Estimates for ideal, clean interfaces

1. trigonal TiSe2(0001) on top of rhombohedral Ti8C5(0001): ML-r²SCAN+rVV10 work of interfacial separation 2.95 J/m2